Estimates from a network trained on simulations (not calculations)

ML-r²SCAN+rVV10 run on Hf–Nb–Zr–O glass (17.9 at.% Hf, 8.3 at.% Nb, 5.8 at.% Zr and 68.1 at.% O) (remark: a learned potential made the glass) finished: formation energy E_f = -3.47 eV/atom
ML-r2SCAN meta-GGA run on amorphous SiO2/HfO2 with an oxide layer of 75% Sc and 25% Li (remark: a learned potential made the glass; this method failed a lab check; the HfO2 is largely crystalline) finished: V_t shift = -0.406 V
ML-r²SCAN, quasi-harmonic to first order run on CaFe2As [Pmmn] finished: mean linear thermal expansion coefficient at 300 K from r2SCAN = 13.4 ppm/K
ML-r²SCAN+U run on orthorhombic Sr4Mn3O8Cl2 [Fdd2] finished: m_h = 7.7 m₀
ML-r2SCAN meta-GGA run on tetragonal RuPdGa2 (101) surface [P4/mmm] finished: γ_surf = 1.56 J/m²
ML-r²SCAN+rVV10 run on orthorhombic LaIn5 (151) surface [Cmmm] finished: work function Φ = 3.80 eV
ML-PBEsol + SOC run on cubic Nb9Mo3Ir4 [Pm-3n] finished: intrinsic resistivity at 300 K = 57 μΩ-cm
an ML model of the study of a defect (r²SCAN, against HSE06's band edges) run on monoclinic Sr2Sc2O5 [C2/m], carbon at an interstitial site (remark: further charges may be stable) finished: mid-gap defect formation energy in the most favourable chemical-potential limit = 3.93 eV
ML-r²SCAN+rVV10 run on monoclinic La2ZrSe2 [Cc] finished: compression modulus = 73 GPa
ML-r²SCAN+rVV10 run on triclinic C22H18CuN2O18Yb2 [P-1] finished: heat of formation = -0.82 eV/atom
ML-HSE06 hybrid DFT run on tetragonal MgSnN2 [I-42d], lithium on the magnesium site (remark: further charges may be stable) finished: (0/-) defect level above the top of the valence band = 0.70 eV
ML-r2SCAN meta-GGA run on cubic MgCo6Ge6 (331) surface [Fm-3] finished: work function Φ = 4.42 eV
ML-DD-RSH-CAM run on orthorhombic C22H26O6S [Amm2], bromine on the oxygen site (remark: further charges may be stable) finished: (0/-) defect level above the top of the valence band = 4.93 eV
ML-r2SCAN meta-GGA run on cubic FrAgH2 [Fd-3m] finished: electron effective mass = 0.46 m₀
ML-r2SCAN meta-GGA run on Sr–Si–Hf–O–N glass (24.4 at.% Sr, 13.5 at.% Si, 5.7 at.% Hf, 43.4 at.% O and 13 at.% N) (remark: a learned potential made the glass) finished: predicted bandgap with tail states = 2.84 eV
ML-HSE06 + SOC run on Cd0.375Mg0.625Te–Hg0.1875Cd0.8125Se0.25Te0.75 heterointerface, pseudomorphic on Zn0.125Cd0.875Te(001) (remark: this method failed a lab check) finished: valence band offset ΔE_v (positive if lower in Hg0.1875Cd0.8125Se0.25Te0.75) = -0.40 eV